# Neural-network predictions for known or invented materials

In₄IrAg₃ (P3̄); ML-DFT-r2SCAN; total solar absorptance of an opaque surface: 32 %
La4Ga3Sn3Pb10 (R-3c); ML-DFT-r2SCAN; total solar absorptance of an opaque surface: 30 %
Zr₃Ta₁₂Fe₁₀Ir₅ (P4/nmm); ML-DFT-r2SCAN; total solar absorptance of an opaque surface: 40 %
TaRh₂Pt (P4/mmm); ML-DFT-r2SCAN; total solar absorptance of an opaque surface: 41 %
Mg3Ge4Pt7 (C2/m); ML-DFT-r2SCAN; total solar absorptance of an opaque surface: 41 %
CaRu₂Ga₂Si (P4/mmm); ML-DFT-r2SCAN; total solar absorptance of an opaque surface: 50 %
Cr₂ZrSbTe₈ (Cmmm); ML-r2SCAN+U; total solar absorptance of an opaque surface: 57 %
CuAl₅ (C2/m); ML-DFT-r2SCAN; total solar absorptance of an opaque surface: 14 %
CoNi₉Ga₂ (P4/mmm); ML-DFT-r2SCAN; total solar absorptance of an opaque surface: 30 %
Ca₂LaNb₅As₆ (Pm); ML-DFT-r2SCAN; total solar absorptance of an opaque surface: 53 %
Ti3NiKIrGa3 (P-6); ML-DFT-r2SCAN; total solar absorptance of an opaque surface: 46 %
Co₇Au₂ (P3̄1m); ML-DFT-r2SCAN; total solar absorptance of an opaque surface: 29 %
Ti₂OSn (C2/m); ML-DFT-r2SCAN; total solar absorptance of an opaque surface: 42 %
HfTa8Ni4Mo3O8 (C2/m); ML-DFT-r2SCAN; total solar absorptance of an opaque surface: 52 %
Zr2MoAl (Pmmn); ML-DFT-r2SCAN; total solar absorptance of an opaque surface: 42 %
MgS2Al (P4/mmm); ML-DFT-r2SCAN; total solar absorptance of an opaque surface: 53 %
TiMn₁₅Co₉Sn₈Ir₅ (F4̄3m); ML-DFT-r2SCAN; total solar absorptance of an opaque surface: 49 %
IrPt (P4/nmm); ML-DFT-r2SCAN; total solar absorptance of an opaque surface: 19 %
CaMg₃Ru (Pmmm); ML-DFT-r2SCAN; total solar absorptance of an opaque surface: 39 %
Y2Ga17Co3Te2Pd2 (Cmcm); ML-DFT-r2SCAN; total solar absorptance of an opaque surface: 40 %
Ca₂MgIn₂ (C2/m); ML-DFT-r2SCAN; total solar absorptance of an opaque surface: 38 %
Mg₃TiAu₂ (Pmc2₁); ML-DFT-r2SCAN; total solar absorptance of an opaque surface: 33 %
CaScMn₂ (Fm3̄m); ML-DFT-r2SCAN; total solar absorptance of an opaque surface: 45 %
La3RhAu2 (Cmmm); ML-DFT-r2SCAN; total solar absorptance of an opaque surface: 42 %
NiZrSe₅ (I4/mmm); ML-r2SCAN+rVV10; total solar absorptance of an opaque surface: 49 %
LaRhMg2Ag4 (R-3m); ML-DFT-r2SCAN; total solar absorptance of an opaque surface: 35 %
Tm₁₀HfTiTl₆Cu₄Sb₂ (P4/mmm); ML-DFT-r2SCAN; total solar absorptance of an opaque surface: 44 %
Sc₂Co₂Al (Cmmm); ML-DFT-r2SCAN; total solar absorptance of an opaque surface: 43 %
Zr₂Rh₅Ga (Pbam); ML-DFT-r2SCAN; total solar absorptance of an opaque surface: 45 %
CaZrGa4Au16 (P4/nmm); ML-DFT-r2SCAN; total solar absorptance of an opaque surface: 30 %
Mn3AlTe4 (R-3c); ML-DFT-r2SCAN; total solar absorptance of an opaque surface: 62 %
Sr₂Cu₃PGe₄ (P4̄m2); ML-DFT-r2SCAN; total solar absorptance of an opaque surface: 41 %